Surrogate-model predictions

| compound | method | remark | work of separation W_sep [J/m^2] |
|---|---|---|---|
| Imm2 Cu2GeTe3(121) on P63/mmc Tc(0001) | ML-predicted r2SCAN+rVV10 | - | 2.4 |
| MoC(10-10)/Cr5B3(101) | ML-predicted r2SCAN+rVV10 | - | 6.3 |
| I41/amd TaBO4(100) on Pm-3m KZnF3(110) | ML-predicted r2SCAN+rVV10 | - | 1.8 |
| ZrGe2(001)/FeSi2(110) | ML-predicted r2SCAN+rVV10 | this method failed a lab check: work of separation | 2.3 |
| NiB(111)/CsO(010) | ML-predicted r2SCAN+rVV10 | this method failed a lab check: work of separation | 0.7 |
| Co2MnSi(110)/Ba3SnO(110) | ML-predicted r2SCAN+rVV10 | - | 1.2 |
| Pm-3m VTc(110) on I-42d CdSiAs2(101) | ML-predicted r2SCAN+rVV10 | this method failed a lab check: work of separation | 2.1 |
| AlF3(11-20)/SnSe(010) (Cmcm) | ML-predicted r2SCAN+rVV10 | - | 0.2 |
| DyNiSb(110)/KF(100) | ML-predicted r2SCAN+rVV10 | - | 0.6 |
| Fd-3m LiZn(110) on P21/c SrBiO3(10-1) | ML-predicted r2SCAN+rVV10 | this method failed a lab check: work of separation | 3.1 |
| P63/mmc Mg(10-11) on Pm-3n W(111) | ML-predicted r2SCAN+rVV10 | - | 3.3 |
| InSe(0001) (P63/mmc)/CaMg2N2(0001) | ML-predicted r2SCAN+rVV10 | - | 0.4 |
| TaN(10-10) (P-6m2)/Sr2NBr(0001) | ML-predicted r2SCAN+rVV10 | this method failed a lab check: work of separation | 0.2 |
| SrSn(111)/La2O2Te(102) | ML-predicted r2SCAN+rVV10 | this method failed a lab check: work of separation | 0.7 |
| K2Te(111)/Zr3GeO8(101) | ML-predicted r2SCAN+rVV10 | - | 1.1 |
| Cmcm ScGe2(010) on Fm-3m Li2Te(110) | ML-predicted r2SCAN+rVV10 | this method failed a lab check: work of separation | 0.6 |
| Pnma Cr3C2(001) on Im-3m Ta(110) | ML-predicted r2SCAN+rVV10 | - | 5.7 |
| TbHg(110)/LaNi2(111) | ML-predicted r2SCAN+rVV10 | - | 2.3 |
| YVO4(110)/PtS(110) | ML-predicted r2SCAN+rVV10 | - | 0.7 |
| VNi3(001)/CdSiAs2(110) | ML-predicted r2SCAN+rVV10 | this method failed a lab check: work of separation | 2.9 |
| Pnma BaBr2(001) on I4/mmm Ba2ZnN2(001) | ML-predicted r2SCAN+rVV10 | - | 0.6 |
| P63/mmc C(0001) on P6222 NbGe2(0001) | ML-predicted r2SCAN+rVV10 | - | 0.5 |
| Cu(110)/MgH2(110) | ML-predicted r2SCAN+rVV10 | this method failed a lab check: work of separation | 1.5 |
| Ni3Sn4(001)/BaSnO3(100) | ML-predicted r2SCAN+rVV10 | this method failed a lab check: work of separation | 1.6 |
| VTc(100)/TaAs2(20-1) | ML-predicted r2SCAN+rVV10 | - | 3.6 |
| TiAl(101) deposited on antifluorite-structured Na2O(110) | ML-predicted r2SCAN+rVV10 | this method failed a lab check: a work of adhesion's change between two substrates | 1.4 |
| Pm-3m HoMg(110) on Fm-3m K2S(111) | ML-predicted r2SCAN+rVV10 | this method failed a lab check: work of separation | 0.4 |
| YAg(111)/TaO2(100) | ML-predicted r2SCAN+rVV10 | - | 1.7 |
| AlB2-type YSi2(10-11)/AgAlTe2(101) | ML-predicted r2SCAN+rVV10 | this method failed a lab check: work of separation | 0.7 |
| RbYS2(11-20)/MgAl2Se4(0001) | ML-predicted r2SCAN+rVV10 | - | 0.3 |
| Pnma YCuS2(001) on I4/mcm TlInSe2(100) | ML-predicted r2SCAN+rVV10 | - | 0.3 |
| Ni(100)/Bi2Ru2O7(110) | ML-predicted r2SCAN+rVV10 | - | 2.6 |